ML estimates for possibly hypothetical materials (not calculations):

ML-r²SCAN run on MgSiPd10 [F-43m] finished: plasma frequency = 4.10 eV